Machine-learning estimates, not calculations

compound & functional & remark & work of separation W$_{sep}$ [J/m^2] \\
\hline
R-3m CaGa2As2(10-14) on Fm-3m KBr(110) & ML-predicted r2SCAN+rVV10 & - & 0.34 \\
film of TiS$_{3}$(001) on ZnGa$_{2}$O$_{4}$(110) & ML-predicted r2SCAN+rVV10 & - & 0.36 \\
Fm-3m LaS(100) on Fm-3m SnTe(100) & ML-predicted r2SCAN+rVV10 & this method failed a lab check: work of separation & 1.02 \\
film of Fe$_{3}$O$_{4}$(100) on ThOSe(001) & ML-predicted r2SCAN+rVV10 & this method failed a lab check: work of separation & 1 \\